# ML estimates for materials that may not exist

We ran ML-r2SCAN+rVV10 on bismuth(0001) on a niobium carbide (110) substrate (remark: this method failed a lab check) and found that its work of separation is 1.53 J/m².
When Zr3CO4(2 1 0) surface (Pnma) is calculated with ML-BEEF-vdW, on RPBE's structures, the adsorption energy of H by BEEF-vdW is -0.43 eV.
We ran ML-r2SCAN on Cs2K5GaAs2 (C2/m) and found that its shear modulus is 3.88 GPa.
When indium(101) on a MoN-terminated molybdenum mononitride (11−20) substrate is calculated with ML-r2SCAN+rVV10 (remark: this method failed a lab check), the work of separation is 2.08 J/m².
We ran ML-r2SCAN+rVV10 with HSE06 band edges on orthorhombic hafnium disilicide (010) on a monoclinic lanthanum disilicate (001) substrate (remark: this method failed a lab check) and found that its electron barrier is 2.48 eV.
We ran ML-r2SCAN+rVV10 on KGeSe3 (I-42d) and found that its mean electron mass is 0.81 m_e.
When C2/c Pd5B2(100) on Pnma Sb2S3(100) is calculated with ML-r2SCAN+rVV10 with HSE06 band edges (remark: this method failed a lab check), the electron barrier is 0.70 eV.
We ran ML-r2SCAN+rVV10 on YCo9Si4 (Cmce) and found that its bulk modulus is 193 GPa.
We ran ML-r2SCAN on Y4CuAg (P4/mmm) and found that its plasma frequency is 3.03 eV.
We ran ML-r2SCAN+rVV10 on Pnma PtSi(100) on I-42d CuGaS2(103) (remark: this method failed a lab check) and found that its work of separation is 1.69 J/m².
When BaSr5O6 (C2/m) is calculated with ML-r2SCAN+rVV10, the estimated band gap is 3.44 eV.
We ran ML-r2SCAN with HSE06's shift on amorphous As21Pb44Se35 (remark: a learned potential made the glass; this method failed a lab check) and found that its estimated Tauc gap is 0.98 eV.
We ran ML-r2SCAN+rVV10 on the 1L-MoSe2/purple plague (111) interface and found that its unrelaxed work of separation is 0.61 J/m².
When ScCu4 (I4/m) is calculated with ML-r2SCAN, the phonon-limited resistivity at 300 K is 10.9 μΩ cm.
When Rb2CeO3(1 0 1) surface (C2/m) is calculated with ML-r2SCAN, the ionization energy is 3.51 eV.
When RaLa2SrSe5 (I4/mcm) (temperature: 300) is calculated with ML-r2SCAN, the mean lattice thermal conductivity with one isotope of each element at 300 K by the Boltzmann equation in r2SCAN is 0.80 W/(m K).
When Sr3Mg3Cu4Ni2 (P-3m1) is calculated with ML-r2SCAN, the bulk modulus is 43.5 GPa.
We ran an ML model of a dielectric-dependent hybrid with spin–orbit coupling on the YGaO3/CaTixGe1−xO3 (x = 0.75) interface (substrate: NaTaO3(001)) (remark: this method failed a lab check) and found that its hole barrier from the first layer into the second is -0.09 eV.
We ran ML-r2SCAN on La4Tl2Pb3O12 (R32) and found that its electronic permittivity by r2SCAN is 5.23.
When Y2Ir2S (I4/mmm) is calculated with ML-r2SCAN, the estimated band gap is 0.00 eV.
We ran ML-r2SCAN+rVV10 on potassium(110) on a C49-type titanium disilicide (010) substrate (remark: this method failed a lab check) and found that its work of separation is 0.94 J/m².
When NaBaGeTaO6(1 0 0) surface (F-43m) is calculated with ML-r2SCAN, the ionization energy is 4.95 eV.
We ran ML-r2SCAN+rVV10 on bilayer As2Te2S (remark: this method failed a lab check) and found that its work of separation is 0.326 J/m².
When Rb2ReAuCl5F8 (C2/m) is calculated with ML-HSE06, the estimated band gap is 2.18 eV.
When BaZnBe2Te4 (P-4) is calculated with ML-r2SCAN+rVV10, the estimated band gap is 1.51 eV.
When W5Si6 (P6_3/mcm) is calculated with ML-r2SCAN, the shear modulus is 158 GPa.
We ran an ML model of a learned potential on amorphous Mg49Si44Ta7 oxide and found that its density is 3.16 g/cm³.
We ran ML-r2SCAN on CePt2Al3(0001) surface (P6/mmm) and found that its work function is 4.02 eV.
When dirhodium phosphide on Ga2AsP(110) is calculated with ML-r2SCAN with HSE06 band edges (remark: this method failed a lab check), the electron barrier is 1.00 eV.
We ran ML-r2SCAN on Y2FeSn2 (C2/m) and found that its plasma frequency is 1.35 eV.
We ran ML-r2SCAN on MgSc2Zr4O12(1 1 0) surface (P-1) and found that its ionization energy is 6.74 eV.
When amorphous SiMgOxNy (Si:Mg = 80:20, O:N = 59:41) is calculated with ML-r2SCAN (remark: a learned potential made the glass), the static dielectric constant is 7.16.